Approximate values from a learned model (not simulated directly):

We ran ML-r2SCAN+rVV10 on the WSi₂ (110)/ML BiOI contact and found that its unrelaxed work of adhesion is 0.60 J/m2. When the NbSe₂/ML GeS contact is calculated with ML-r2SCAN+rVV10, the unrelaxed work of adhesion is 0.34 J/m2. We ran ML-r2SCAN+rVV10 on monolayer MoSe2 on Ti(10-11) and found that its unrelaxed work of adhesion is 2.52 J/m2. We ran ML-r2SCAN+rVV10 on the NiTe₂/ML HfS₂ contact and found that its unrelaxed work of adhesion is 0.28 J/m2. We ran ML-r2SCAN+rVV10 on the AuIn₂ (111)/ML BiOCl contact and found that its unrelaxed work of adhesion is 0.27 J/m2. We ran ML-r2SCAN+rVV10 on the Ag (110)/ML HfS₂ contact and found that its unrelaxed work of adhesion is 0.82 J/m2. When the Td-WTe₂/ML WSi₂N₄ contact is calculated with ML-r2SCAN+rVV10, the unrelaxed work of adhesion is 0.27 J/m2. We ran ML-r2SCAN+rVV10 on the Mg (0001)/ML ZrS₃ contact and found that its unrelaxed work of adhesion is 2.63 J/m2. We ran ML-r2SCAN+rVV10 on monolayer GaS on ZrN(100) and found that its unrelaxed work of adhesion is 1.45 J/m2. We ran ML-r2SCAN+rVV10 on the NbN (100)/ML antimonene contact and found that its unrelaxed work of adhesion is 1.39 J/m2. We ran ML-r2SCAN+rVV10 on the Au (111)/ML GeS contact and found that its unrelaxed work of adhesion is 0.82 J/m2. We ran ML-r2SCAN+rVV10 on the Ni (111)/ML SnSe contact and found that its unrelaxed work of adhesion is 1.70 J/m2. We ran ML-r2SCAN+rVV10 on the Sn (101)/ML PtS₂ contact and found that its unrelaxed work of adhesion is 0.48 J/m2. We ran ML-r2SCAN+rVV10 on monolayer α-In2Se3 (octahedral In down) on Td-WTe2 and found that its unrelaxed work of adhesion is 0.27 J/m2. When the Cu (111)/ML BiOBr contact is calculated with ML-r2SCAN+rVV10, the unrelaxed work of adhesion is 0.43 J/m2. When the HfSiS/ML ZrS₂ contact is calculated with ML-r2SCAN+rVV10, the unrelaxed work of adhesion is 0.27 J/m2. We ran ML-r2SCAN+rVV10 on the Re (0001)/ML PdS₂ contact and found that its unrelaxed work of adhesion is 3.47 J/m2. When monolayer MoSSe (S side down) on Ru(10-10) is calculated with ML-r2SCAN+rVV10, the unrelaxed work of adhesion is 1.81 J/m2. When the Cd (0001)/ML ZrS₂ contact is calculated with ML-r2SCAN+rVV10, the unrelaxed work of adhesion is 0.59 J/m2. When monolayer PtS2 on Ta(110) is calculated with ML-r2SCAN+rVV10, the unrelaxed work of adhesion is 5.37 J/m2. When the Mg (101̄0)/ML GaTe contact is calculated with ML-r2SCAN+rVV10, the unrelaxed work of adhesion is 0.32 J/m2. We ran ML-r2SCAN+rVV10 on the NiTe₂/ML BiOCl contact and found that its unrelaxed work of adhesion is 0.23 J/m2. When the In (001)/ML PdSe₂ contact is calculated with ML-r2SCAN+rVV10, the unrelaxed work of adhesion is 0.68 J/m2. We ran ML-r2SCAN+rVV10 on the VS₂/ML SnS₂ contact and found that its unrelaxed work of adhesion is 0.24 J/m2. We ran ML-r2SCAN+rVV10 on the Al (100)/ML ZrS₃ contact and found that its unrelaxed work of adhesion is 0.70 J/m2. When the Mo (111)/ML arsenene contact is calculated with ML-r2SCAN+rVV10, the unrelaxed work of adhesion is 4.41 J/m2. When the NbS₂/ML BiOI contact is calculated with ML-r2SCAN+rVV10, the unrelaxed work of adhesion is 0.25 J/m2. We ran ML-r2SCAN+rVV10 on the Bi (0001)/ML InSe contact and found that its unrelaxed work of adhesion is 0.25 J/m2. We ran ML-r2SCAN+rVV10 on monolayer WSi2N4 on Sn(101) and found that its unrelaxed work of adhesion is 0.29 J/m2. We ran ML-r2SCAN+rVV10 on the W (110)/ML ZrSe₂ contact and found that its unrelaxed work of adhesion is 1.82 J/m2. We ran ML-r2SCAN+rVV10 on the HfSiS/ML GaSe contact and found that its unrelaxed work of adhesion is 0.27 J/m2. When the VSe₂/ML BiOI contact is calculated with ML-r2SCAN+rVV10, the unrelaxed work of adhesion is 0.25 J/m2.